Surrogate-model predictions

P42/mnm CrO2(100) on P42/mnm MgH2(100) was studied in ML-r²SCAN+rVV10 (remark: this method failed a lab check: work of separation), where its work of separation equals 2.38 J/m².
a TiAl(001)/CaF2(111) stack was studied in ML-r²SCAN+rVV10 (remark: this method failed a lab check: work of separation), where its work of separation equals 0.7 J/m².
Within ML-r²SCAN+rVV10, an IrO2(110)/ZrSi2(001) stack is found to have a work of separation of 3.56 J/m².
Within ML-r²SCAN+rVV10, a NbTe4(100)/Ag2SiO3(001) stack (remark: this method failed a lab check: work of separation) is found to have a work of separation of 0.99 J/m².
a Gd2BiO2(101)/Sr(0001) stack was studied in ML-r²SCAN+rVV10, where its work of separation equals 1.57 J/m².
an Ag2ZnSnS4(001)/LiF(100) stack was studied in ML-r²SCAN+rVV10, where its work of separation equals 0.28 J/m².
Within ML-r²SCAN+rVV10, P63/mmc Ti3Al(0001) on P6/mmm NdGa2(0001) is found to have a work of separation of 3.18 J/m².
Within ML-r²SCAN+rVV10, a TiAl3(001)/NiSi2(111) stack is found to have a work of separation of 2.93 J/m².
a Ru5Si3(010)/Ba4As2O(001) stack was studied in ML-r²SCAN+rVV10 (remark: this method failed a lab check: work of separation), where its work of separation equals 1.91 J/m².
R3m NiS(11-20) on P-3m1 Hf2N2S(01-11) was studied in ML-r²SCAN+rVV10 (remark: this method failed a lab check: work of separation), where its work of separation equals 0.74 J/m².
Within ML-r²SCAN+rVV10, an α-W(110)/Na(110) stack is found to have a work of separation of 1.47 J/m².
Within ML-r²SCAN+rVV10, Fm-3m LaH2(110) on Pnnm FeAs2(010) (remark: this method failed a lab check: work of separation) is found to have a work of separation of 1.37 J/m².
a PdHg(101)/NiO(100) stack was studied in ML-r²SCAN+rVV10 (remark: this method failed a lab check: work of separation), where its work of separation equals 1.08 J/m².
Within ML-r²SCAN+rVV10, a Hf3Ge(100)/HfSe3(10-1) stack (remark: this method failed a lab check: work of separation) is found to have a work of separation of 3.29 J/m².
a film of V(110) on Al-terminated Ti2AlN(0001) was studied in ML-r²SCAN+rVV10 (remark: this method has passed no lab check, and failed one on pairs that react), where its work of separation equals 4 J/m².